Machine-learning estimates for possibly hypothetical materials (not calculations)

ML-r2SCAN with HSE06 band edges gives the $\mathrm{F_{O}}$ defect in rhombohedral barium arsenate (space group R$\bar{3}$m) (remark: further charges may be stable) an E(+1/0) - E$_{VBM}$ of 3.6 eV. ML-r2SCAN+rVV10 gives the Sb (0001)–RhSi (001) interface (remark: this method failed a lab check) a reversible work per unit area to separate the interface into two free surfaces of 1.0 J/m^2. ML-r2SCAN with hybrid band edges gives the a-Ge$_{0.6}$Ti$_{0.4}$O$_{1.02}$N$_{0.25}$/GaN interface (remark: a learned potential made the glass; this method failed a lab check) a ΔE$_{c}$ (Ge$_{0.6}$Ti$_{0.4}$O$_{1.02}$N$_{0.25}$ relative to GaN) of 0.8 eV. ML-r2SCAN+rVV10 gives P21/c SrNb2O6(101) on P-3m1 MgBr2(0001) (remark: this method failed a lab check) a work per unit area to separate the interface into two free surfaces of 0.2 J/m^2.